# ML estimates for known or invented materials (not first-principles results)

## cubic Li$_{2}$Ti$_{5}$N$_{6}$ [P23]
ML-r2SCAN results
bulk modulus K: 214 GPa

## tetragonal Ir$_{5}$P$_{4}$ [P4/m]
ML-r2SCAN results
bulk modulus K: 225 GPa

## CsTaTe2 [P63/mmc, No. 194]
ML-r2SCAN+rVV10 results
bulk modulus K: 49.2 GPa

## Ta3Mn2Rh [P4/mmm]
ML-r2SCAN results
bulk modulus K: 251 GPa

## triclinic Sr$_{2}$InTaO$_{6}$ [P$\bar{1}$]
ML-r2SCAN results
bulk modulus K: 162 GPa

## triclinic CaBi$_{6}$V$_{4}$O$_{20}$ [P$\bar{1}$]
ML-r2SCAN+U results
bulk modulus K: 54 GPa

## monoclinic AgNOF$_{4}$ [P2$_{1}$/m]
ML-r2SCAN+rVV10 results
bulk modulus K: 24.4 GPa

## tetragonal MgZrSb$_{2}$Pd$_{28}$ [P4/mmm]
ML-r2SCAN results
bulk modulus K: 173 GPa

## CoSeO4·H2O [C2/c]
ML-r2SCAN+U results
bulk modulus K: 51.2 GPa

## orthorhombic SrLa$_{3}$Tb$_{4}$In$_{2}$Ni$_{12}$ [C222]
ML-r2SCAN results
bulk modulus K: 83 GPa

## orthorhombic Ba$_{2}$(AsO$_{4}$)F [Pbcm]
ML-r2SCAN results
bulk modulus K: 62 GPa

## rhombohedral Cu$_{3}$Mg$_{16}$O$_{19}$ [R$\bar{3}$]
ML-r2SCAN+U results
bulk modulus K: 166 GPa

## orthorhombic Hf$_{2}$ZrN [Immm]
ML-r2SCAN results
bulk modulus K: 149 GPa

## monoclinic NaNdRuTeO$_{6}$ [P2$_{1}$]
ML-r2SCAN+U results
bulk modulus K: 102 GPa

## Sm3Sc5Si9Ru6 [P21/c]
ML-r2SCAN results
bulk modulus K: 135 GPa

## Ag3NSe [P-1]
ML-r2SCAN+rVV10 results
bulk modulus K: 48.2 GPa